A fitted model's guesses (not calculations).

Within ML-HSE06, Cs9Rb3Y12Hf4S32 (R-3m) is found to have a predicted band gap including spin-orbit coupling of 2.71 eV.